Provenance: each value below was estimated by a machine-learned model emulating the named method, and none was calculated or measured. Some random noise has been added.

Going by surrogate r²SCAN, the interface segregation energy (lowest-energy interface site minus semiconductor bulk site) for Al at an interstitial site in the interfacial region of YGa/Ge(001) (remark: an idealized interface) should be about -3.51 eV.
Question: For the S interstitial located at the SiGe(001)/Ni3Si (Cu3Au type) boundary (remark: an idealized interface), what is the interfacial dopant segregation energy in surrogate r²SCAN? Answer: -3.1 eV.
As for substitutional Al on the Si site at the ZrRh3/Si(001) interface (remark: an idealized interface), the dopant segregation energy (best interface site relative to the semiconductor interior, negative if the interface is preferred) with surrogate r²SCAN comes out at -2.2 eV.
With surrogate r²SCAN, the best-site segregation energy for an interface between Zr5Te4 and Si(110) containing substitutional Al (remark: an idealized interface) is -1.5 eV.
The segregation energy (energy change on moving the dopant from inside the semiconductor to its most stable interface site) obtained with surrogate r²SCAN for an extra vanadium atom between lattice sites at the Si(001) face beneath a layer of a-La0.8Si0.2O1.6 (remark: an idealized interface; a learned potential made the glass) is about -0.1 eV.
Note that the surrogate r²SCAN segregation energy (best interface site versus semiconductor bulk, negative values favour pile-up) for the W_i defect at the junction of Fe3Si and SiGe(110) (remark: an idealized interface) is about -3.7 eV.
For a system consisting of Be substituting for Ge at the interface that Ge(001) forms with RhGe (remark: an idealized interface), the surrogate r²SCAN interface segregation energy (referenced to the dopant inside the semiconductor, negative if the best interface site attracts it) is about -1.2 eV.
The table lists the surrogate r²SCAN segregation energy (energy change on moving the dopant from inside the semiconductor to its most stable interface site) for the Nb interstitial at the Si(111) face beneath a layer of CuZn (relaxed from COD 9008814) (remark: an idealized interface) as -0.8 eV.
For reference, the surrogate r²SCAN interface segregation energy (lowest-energy interface site minus semiconductor bulk site) for In occupying one Si site at the boundary between Si(001) and a film of Ni4B3 (remark: an idealized interface) is -1.20 eV.
We report the surrogate r²SCAN best-site segregation energy (interface minus semiconductor interior) for the a-Ti0.6Zn0.4O1.6/SiGe(001) interface with the Au interstitial (remark: an idealized interface; a learned potential made the glass) as -1.4 eV.
Note that the surrogate r²SCAN segregation energy for As on a host lattice site at the plane of contact between Mo3Ge (A15) and Ge(001) (remark: an idealized interface) is -1.32 eV.
In this work, the interface segregation energy for an interface between NiSi2 and Ge(110) containing the Fe_i defect (remark: an idealized interface) at the surrogate r²SCAN level is about -2.76 eV.
